Surrogate-model predictions

{"compound": "Si (silicon)", "system": "defect pair of a Cl interstitial defect and a substitutional Ga dopant", "method": "ML-DFT-HSE06", "binding energy (positive if bound) for Fermi level at the valence band maximum [eV]": 0.76}
{"compound": "c-boron arsenide", "system": "defect pair of the B vacancy and a Mg atom occupying a B lattice site", "method": "ML-DFT-HSE06", "binding energy (positive if bound) for Fermi level in the middle of the gap [eV]": 0.65}
{"compound": "bixbyite indium(III) oxide", "space_group": "Ia-3", "system": "defect pair of a Si atom occupying an In lattice site and a Se atom occupying an O lattice site", "method": "surrogate DFT-HSE06", "binding energy (positive if bound) for Se_O^6+ + Si_In^+ ⇌ (Se_O-Si_In)^7+ [eV]": -0.1}
{"compound": "tetragonal STO", "space_group": "I4/mcm", "system": "defect pair of a N interstitial defect and an In atom occupying a Ti lattice site", "method": "ML-DFT-HSE06", "binding energy (positive if bound) for In_Ti^- + N_i^- ⇌ (In_Ti-N_i)^2- [eV]": -0.09}
{"compound": "m-zirconium dioxide", "system": "defect pair of a F interstitial defect and a P atom occupying an O lattice site", "method": "estimated DFT-HSE06", "binding energy (positive if bound) for P_O^3+ + F_i^- ⇌ (P_O-F_i)^2+ [eV]": 2.26}
{"compound": "GaN (gallium(III) nitride)", "system": "defect pair of a Na atom occupying a Ga lattice site and a Li atom occupying a Ga lattice site", "method": "ML-estimated DFT-HSE06", "binding energy (positive if bound) for Li_Ga^2- + Na_Ga^2- ⇌ (Li_Ga-Na_Ga)^4- [eV]": -1.87}
{"compound": "CdTe (cadmium telluride)", "system": "defect pair of a Mg atom occupying a Cd lattice site and an In atom occupying a Cd lattice site", "method": "ML-predicted DFT-HSE06", "binding energy (positive if bound) for In_Cd^+ + Mg_Cd^0 ⇌ (In_Cd-Mg_Cd)^+ [eV]": 0.04}
{"compound": "rutile GeO2", "space_group": "P42/mnm", "system": "Ca on Ge's site next to interstitial Be", "method": "ML-predicted DFT-HSE06", "binding energy (positive if bound) for Ca_Ge^- + Be_i^2+ ⇌ (Ca_Ge-Be_i)^+ [eV]": 1.65}
{"compound": "α-quartz silicon dioxide", "system": "defect pair of an O interstitial and a Na interstitial defect", "method": "surrogate DFT-HSE06", "binding energy (positive if bound) for Na_i^+ + O_i^2- ⇌ (Na_i-O_i)^- [eV]": 2.9}
{"compound": "4H-SiC", "space_group": "P63mc", "system": "Mg on Si's site next to Ti on C's site", "method": "ML-predicted DFT-HSE06", "binding energy (positive if bound) for Mg_Si^0 + Ti_C^+ ⇌ (Mg_Si-Ti_C)^+ [eV]": 2.36}
{"compound": "zinc-blende Si0.5Ge0.5", "system": "defect pair of a P atom occupying a Si lattice site and a C atom occupying a Ge lattice site, ordered alloy", "method": "ML-estimated DFT-HSE06", "binding energy (positive if bound) for C_Ge^0 + P_Si^+ ⇌ (C_Ge-P_Si)^+ [eV]": -0.37}
{"compound": "hexagonal La2O3", "space_group": "P-3m1", "system": "vacancy of O next to interstitial Fe", "method": "estimated DFT-HSE06", "binding energy (positive if bound) for V_O^2+ + Fe_i^3+ ⇌ (V_O-Fe_i)^5+ [eV]": -0.57}
{"compound": "2H-MoS2", "space_group": "P63/mmc", "system": "In on Mo's site next to Ta on Mo's site", "method": "ML-predicted DFT-HSE06", "binding energy (positive if bound) for In_Mo^- + Ta_Mo^- ⇌ (In_Mo-Ta_Mo)^2- [eV]": -0.48}
{"compound": "AlN (aluminum nitride)", "system": "defect pair of a N interstitial and a Ni atom occupying an Al lattice site", "method": "ML-estimated DFT-HSE06", "binding energy (positive if bound) for Fermi level at the conduction band minimum [eV]": -1.04}
{"compound": "monoclinic hafnia", "system": "defect pair of a Li interstitial defect and a Nb atom occupying a Hf lattice site", "method": "surrogate DFT-HSE06", "binding energy (positive if bound) for Fermi level at the host's own trapped hole's level [eV]": -0.09}
{"compound": "θ-aluminum oxide", "system": "defect pair of an Y atom occupying an Al lattice site and a Ba atom occupying an Al lattice site", "method": "ML-DFT-HSE06", "binding energy (positive if bound) for Ba_Al^+ + Y_Al^+ ⇌ (Ba_Al-Y_Al)^2+ [eV]": 0.22}
{"compound": "ZnSe (zinc(II) selenide)", "system": "defect pair of a F atom occupying a Se lattice site and a B atom occupying a Zn lattice site", "method": "ML-DFT-HSE06", "binding energy (positive if bound) for Fermi level in the middle of the gap [eV]": 0.06}
{"compound": "α-stannous oxide", "system": "defect pair of a vanadium interstitial defect and a Si atom occupying a Sn lattice site", "method": "surrogate DFT-HSE06", "binding energy (positive if bound) for Fermi level in the middle of the gap [eV]": 0.58}
{"compound": "2H-tungsten disulphide", "system": "defect pair of an O atom occupying a S lattice site and a La atom occupying a W lattice site", "method": "ML-estimated DFT-HSE06", "binding energy (positive if bound) for La_W^2- + O_S^0 ⇌ (La_W-O_S)^2- [eV]": 0.83}
{"compound": "Ge (germanium)", "system": "defect pair of a monovacancy and a substitutional Zn dopant", "method": "surrogate DFT-HSE06", "binding energy (positive if bound) for Zn_Ge^2- + V_Ge^0 + h⁺ ⇌ (Zn_Ge-V_Ge)^- [eV]": 1.28}
{"compound": "GaAs (gallium(III) arsenide)", "system": "defect pair of an Y atom occupying a Ga lattice site and a Mo atom occupying a Ga lattice site", "method": "ML-predicted DFT-HSE06", "binding energy (positive if bound) for Mo_Ga^2+ + Y_Ga^0 ⇌ (Mo_Ga-Y_Ga)^2+ [eV]": 0.05}
{"compound": "cubic boron nitride", "system": "defect pair of a Ge atom occupying a B lattice site and a C atom occupying a N lattice site", "method": "ML-predicted DFT-HSE06", "binding energy (positive if bound) for C_N^0 + Ge_B^+ ⇌ (C_N-Ge_B)^+ [eV]": 0.59}
{"compound": "diamond (carbon)", "system": "defect pair of a Fe interstitial defect and a substitutional Mg dopant", "method": "surrogate DFT-HSE06", "binding energy (positive if bound) for Mg_C^2- + Fe_i^+ ⇌ (Mg_C-Fe_i)^- [eV]": 3.8}
{"compound": "beta-gallium(III) oxide", "space_group": "C2/m", "system": "defect pair of a Te atom occupying an O lattice site and a Si atom occupying a Ga lattice site", "method": "surrogate DFT-HSE06", "binding energy (positive if bound) for Si_Ga^+ + Te_O^2+ ⇌ (Si_Ga-Te_O)^3+ [eV]": -0.94}
{"compound": "InGaZnO4 (IGZO)", "space_group": "P2/m", "system": "defect pair of a Sr atom occupying a Zn lattice site and a Si atom occupying an In lattice site, ordered alloy", "method": "ML-DFT-HSE06", "binding energy (positive if bound) for Si_In^+ + Sr_Zn^+ ⇌ (Si_In-Sr_Zn)^2+ [eV]": 0.33}
{"compound": "zinc-blende ZnS", "space_group": "F-43m", "system": "interstitial Ni next to interstitial O", "method": "ML-estimated DFT-HSE06", "binding energy (positive if bound) for Ni_i^0 + O_i^0 ⇌ (Ni_i-O_i)^0 [eV]": 0.86}
{"compound": "zircon-type ZrSiO4", "system": "defect pair of the Si vacancy and a B atom occupying a Si lattice site", "method": "ML-DFT-HSE06", "binding energy (positive if bound) for B_Si^+ + V_Si^0 ⇌ (B_Si-V_Si)^+ [eV]": 1.12}
{"compound": "HfSiO4", "space_group": "I41/amd", "system": "Na on Hf's site next to Ta on Si's site", "method": "ML-estimated DFT-HSE06", "binding energy (positive if bound) for neutral pair from neutral constituents [eV]": 5.67}
{"compound": "rhombohedral LaAlO3", "space_group": "R-3c", "system": "Sr on La's site next to Ta on Al's site", "method": "ML-estimated DFT-HSE06", "binding energy (positive if bound) for Sr_La^- + Ta_Al^2+ ⇌ (Sr_La-Ta_Al)^+ [eV]": 0.39}
{"compound": "GaP (gallium(III) phosphide)", "system": "defect pair of a Mg atom occupying a Ga lattice site and a C atom occupying a Ga lattice site", "method": "ML-predicted DFT-HSE06", "binding energy (positive if bound) for neutral pair from neutral constituents [eV]": 2.23}
{"compound": "ZnO (zinc(II) oxide)", "system": "defect pair of a Cr interstitial defect and the O vacancy", "method": "ML-DFT-HSE06", "binding energy (positive if bound) for neutral pair from neutral constituents [eV]": 0.78}
{"compound": "MgO (magnesia)", "system": "defect pair of a P atom occupying a Mg lattice site and a Be atom occupying a Mg lattice site", "method": "estimated DFT-HSE06", "binding energy (positive if bound) for Be_Mg^0 + P_Mg^3+ ⇌ (Be_Mg-P_Mg)^3+ [eV]": 0.92}